Estimated by a model fitted to DFT

{"formula": "4H-SiC", "sg": "P63mc", "case": "C–Mn complex (CSi–MnSi)", "xc": "surrogate HSE06", "pairing energy (neutral defects, energy cost of separating the pair) [eV]": 0.33}
{"formula": "AlN", "case": "C–Sc complex (CAl–ScAl)", "xc": "ML-predicted HSE06", "pairing energy ((C(Al)-Sc(Al))³⁻ formed from C(Al)³⁻ + Sc(Al)⁰, energy cost of separating the pair) [eV]": 0.81}
{"formula": "m-HfO2", "case": "Ta atom occupying a Hf lattice site complexed with interstitial vanadium", "xc": "surrogate HSE06", "pairing energy (Fermi level at the host's own trapped hole's level, energy cost of separating the pair) [eV]": -0.53}
{"formula": "monoclinic ordered Hf0.5Zr0.5O2", "sg": "Pc", "case": "Ba–W complex (BaZr–WHf), ordered alloy", "xc": "estimated HSE06", "pairing energy ((Ba(Zr)-W(Hf))²⁻ formed from Ba(Zr)²⁻ + W(Hf)⁰, energy cost of separating the pair) [eV]": 0.24}
{"formula": "alpha-Al2O3", "sg": "R-3c", "case": "Li–Se complex (LiAl–SeO)", "xc": "ML-estimated HSE06", "pairing energy ((Li(Al)-Se(O))²⁻ formed from Li(Al)²⁻ + Se(O)⁰, energy cost of separating the pair) [eV]": 0.39}
{"formula": "rhombohedral LaAlO3", "case": "Ag–Ca complex (AgAl–CaLa)", "xc": "ML-HSE06", "pairing energy ((Ag(Al)-Ca(La))⁰ formed from Ag(Al)¹⁺ + Ca(La)¹⁻, energy cost of separating the pair) [eV]": 0.52}
{"formula": "GaN", "case": "F–Ga complex (F(i)–Ga(i))", "xc": "ML-HSE06", "pairing energy (neutral defects, energy cost of separating the pair) [eV]": 3.63}
{"formula": "Si", "case": "Ag–Cl complex (Ag(Si)–Cl(i))", "xc": "estimated HSE06", "pairing energy ((Ag(Si)-Cl(i))¹⁻ formed from Ag(Si)¹⁻ + Cl(i)⁰, energy cost of separating the pair) [eV]": 1.45}
{"formula": "monoclinic ZrO2", "sg": "P21/c", "case": "Ag–Mg complex (AgZr–MgZr)", "xc": "surrogate HSE06", "pairing energy ((Ag(Zr)-Mg(Zr))⁵⁻ formed from Ag(Zr)³⁻ + Mg(Zr)²⁻, energy cost of separating the pair) [eV]": -0.83}
{"formula": "bixbyite In2O3", "sg": "Ia-3", "case": "Ca–P complex (CaIn–PIn)", "xc": "ML-HSE06", "pairing energy ((Ca(In)-P(In))²⁺ formed from Ca(In)⁰ + P(In)²⁺, energy cost of separating the pair) [eV]": 0.91}
{"formula": "rutile SnO2", "sg": "P42/mnm", "case": "Ca on Sn's site next to Ta on Sn's site", "xc": "ML-estimated HSE06", "pairing energy (E_F at the VBM, energy cost of separating the pair) [eV]": 0.18}
{"formula": "zinc-blende GaAs", "sg": "F-43m", "case": "B on Ga's site next to I on As's site", "xc": "surrogate HSE06", "pairing energy ((B(Ga)-I(As))²⁺ formed from B(Ga)⁰ + I(As)²⁺, energy cost of separating the pair) [eV]": 0.02}
{"formula": "alpha-quartz SiO2", "sg": "P3221", "case": "Ga–Sn complex (GaSi–SnSi)", "xc": "ML-HSE06", "pairing energy ((Ga(Si)-Sn(Si))²⁻ formed from Ga(Si)¹⁻ + Sn(Si)¹⁻, energy cost of separating the pair) [eV]": -1.11}